Estimated by a model fitted to DFT

At the estimated r²SCAN+rVV10 level, Fm-3m Au(100) on Ibam SiS2(010) (remark: this method failed a lab check: work of separation) shows a work of interfacial separation of 0.4 J/m2.
At the estimated r²SCAN+rVV10 level, WSi₂ (001) on a MgTe₂ (100) substrate (remark: this method failed a lab check: work of separation) shows a work of interfacial separation of 0.9 J/m2.
At the estimated r²SCAN+rVV10 level, Fddd TiSi2(010) on Cmcm YSi(010) shows a work of interfacial separation of 2.2 J/m2.
According to estimated r²SCAN+rVV10, Pt₂Si (101) on a Ti₃Se₄ (10-10) substrate has a work of interfacial separation of 1.7 J/m2.
According to estimated r²SCAN+rVV10, Ni₂B (101) on a MgGeN₂ (100) substrate (remark: this method failed a lab check: work of separation) has a work of interfacial separation of 2.7 J/m2.
According to estimated r²SCAN+rVV10, Pm-3m TiRe(100) on Fd-3m NdMg2(100) has a work of interfacial separation of 3.6 J/m2.
At the estimated r²SCAN+rVV10 level, P63/mcm Nb5N6(10-10) on P-62m TaN(10-10) shows a work of interfacial separation of 3.8 J/m2.
According to estimated r²SCAN+rVV10, MgPdF₆ (0001) on a trigonal SiO₂ (10-10) substrate has a work of interfacial separation of 1.3 J/m2.
According to estimated r²SCAN+rVV10, Nb₂Se (100) on a Ca₂Sn (100) substrate (remark: this method failed a lab check: work of separation) has a work of interfacial separation of 1.3 J/m2.
At the estimated r²SCAN+rVV10 level, Ta₅B₆ (010) on an Y₂Si₂O₇ (110) substrate (remark: this method failed a lab check: work of separation) shows a work of interfacial separation of 1.5 J/m2.
At the estimated r²SCAN+rVV10 level, a Pb (111) coating on W-ended WC (0001) (remark: this method has passed no lab check, and failed one on pairs that react) shows a work of separation (WoS) of 2.6 J/m2.
According to estimated r²SCAN+rVV10, R-3 ZnPdF6(01-12) on P63/mmc LiO(11-20) has a work of interfacial separation of 1.8 J/m2.
According to estimated r²SCAN+rVV10, a Pb (111) coating on KCl (110) (remark: this method failed a lab check: a work of adhesion's change between two substrates) has a work of separation (WoS) of 0.3 J/m2.
At the estimated r²SCAN+rVV10 level, P-6m2 WN(10-12) on R-3m Bi4Se3(0001) shows a work of interfacial separation of 2.3 J/m2.
At the estimated r²SCAN+rVV10 level, P63/mmc V2AlC(0001) on Pm-3m AuZn(111) shows a work of interfacial separation of 3.8 J/m2.
At the estimated r²SCAN+rVV10 level, FePt (100) on a RbDyO₂ (10-11) substrate (remark: this method failed a lab check: work of separation) shows a work of interfacial separation of 0.6 J/m2.
According to estimated r²SCAN+rVV10, Mo (110) on a Ti₆O (0001) substrate has a work of interfacial separation of 5.6 J/m2.
According to estimated r²SCAN+rVV10, cubic CuI (111)B on a CaZn₂As₂ (0001) substrate has a work of interfacial separation of 0.5 J/m2.
At the estimated r²SCAN+rVV10 level, Y₂BiO₂ (103) on a CrB (010) substrate shows a work of interfacial separation of 2.4 J/m2.
At the estimated r²SCAN+rVV10 level, Ca₂Pt₃O₈ (0001) on a MgB₇ (001) substrate shows a work of interfacial separation of 1.7 J/m2.
According to estimated r²SCAN+rVV10, SiC₂N₄ (110) on a MgV₂O₆ (001) substrate has a work of interfacial separation of 0.3 J/m2.
According to estimated r²SCAN+rVV10, Fm-3m Pb(100) on Fddd TiGe2(010) has a work of interfacial separation of 1.2 J/m2.
At the estimated r²SCAN+rVV10 level, P21/c Pd7Se2(001) on I-4 Zr3Te(110) shows a work of interfacial separation of 4.7 J/m2.
According to estimated r²SCAN+rVV10, Nb₄AlC₃ (0001) on a CuTe (001) substrate has a work of interfacial separation of 2 J/m2.
According to estimated r²SCAN+rVV10, Fm-3m Ag(100) on P3121 GeO2(10-10) (remark: this method failed a lab check: work of separation) has a work of interfacial separation of 1.8 J/m2.
At the estimated r²SCAN+rVV10 level, LaTe (100) on an Al (111) substrate shows a work of interfacial separation of 1.1 J/m2.
According to estimated r²SCAN+rVV10, Fdd2 Sr3As4(110) on I-4 ZnIn2Se4(100) has a work of interfacial separation of 0.9 J/m2.
According to estimated r²SCAN+rVV10, TaSe₃ (10-2) on a Pt₂Ge (10-10) substrate has a work of interfacial separation of 1.3 J/m2.
According to estimated r²SCAN+rVV10, Nb₅Se₄ (100) on a Bi₂MgO₆ (110) substrate (remark: this method failed a lab check: work of separation) has a work of interfacial separation of 2 J/m2.
At the estimated r²SCAN+rVV10 level, Fm-3m LaS(100) on R-3m RbTmS2(0001) (remark: this method failed a lab check: work of separation) shows a work of interfacial separation of 0.2 J/m2.
According to estimated r²SCAN+rVV10, Al (100) on a PdTe₂ (0001) substrate has a work of interfacial separation of 1.1 J/m2.
At the estimated r²SCAN+rVV10 level, Nb (110) on a TaS₂ (0001) substrate shows a work of interfacial separation of 2.9 J/m2.